The numbers that follow are not calculations or measurements: all are machine-learned estimates of what the specified method would give. Some random noise has been added.

Here the interfacial segregation energy for an extra Fe atom between lattice sites sitting between the PdCu (relaxed from COD 9008813) film and the Ge(001) surface (remark: an idealized interface) is given by estimated r2SCAN as -2.82 eV.
The estimated r2SCAN prediction for the interface segregation energy of an interface between Cr3Si and Si(001) containing an interstitial Sc atom (remark: an idealized interface) is -2.57 eV.
Our estimated r2SCAN estimate of the segregation energy (best interface site versus semiconductor bulk, negative values favour pile-up) for the C-on-Si substitution placed at the FeB4 (relaxed from COD 1512396)-on-Si(110) interface (remark: an idealized interface) is -1.03 eV.
For the segregation energy per dopant atom for the Zr_i defect at the interface between Au2Ga and Si(001) (remark: an idealized interface), the estimated r2SCAN value is -2.95 eV.
The estimated r2SCAN functional places the segregation energy for interstitial Al at the Si(001) face beneath a layer of Bi (remark: an idealized interface) at -1.6 eV.
The estimated r2SCAN result for the segregation energy of the Sc_i defect at the plane of contact between Mo (bcc) and Si(110) (remark: an idealized interface) is -2.2 eV.
Note that the estimated r2SCAN interfacial dopant segregation energy for interstitial Au at an interface site in the Sr5Ge3/Si(110) stack (remark: an idealized interface) is -3.4 eV.
Turning to an interstitial Cr atom at the junction of Lu3Si5 and Si(111) (remark: an idealized interface), the estimated r2SCAN dopant segregation energy (best interface site relative to the semiconductor interior, negative if the interface is preferred) amounts to -1.7 eV.
Result for a single F interstitial at the plane of contact between NiGe and Ge(001) (remark: an idealized interface), estimated r2SCAN level, segregation energy: about -1.07 eV.
For an interface between Ru (hcp) and SiGe(110) containing substitutional Mg (remark: an idealized interface), the energy of segregation (dopant at the optimal interface site minus dopant in the semiconductor) at the estimated r2SCAN level of theory is -1.9 eV.
System: the S_i defect at the interface between amorphous Al2O3 and Si3Ge(001) (remark: an idealized interface; a learned potential made the glass); functional: estimated r2SCAN; segregation energy (dopant energy at the best interface site minus that inside the semiconductor): about -0.4 eV.
